| Compound | Symmetry | Case | Theory | Result |
|---|---|---|---|---|
| monoclinic Ag3AlV2O8 | C2/c | evaluated at temperature T = 300 K | ML-r²SCAN+U | constant-volume volumetric heat capacity ρc_v 2.55 MJ/(m³ K) |
| orthorhombic NdAuOSe | Cmme | - | ML-r2SCAN | vibrational free energy at 600 K -168 meV/atom |
| Cs2TcBr4Cl2 | C2/m | - | ML-HSE06 | predicted smallest direct band-gap energy Eg,dir 2.84 eV |
| TaTe3 | Cmmm | - | ML-r2SCAN | rms band velocity at the Fermi level 6.03 ×10⁵ m/s |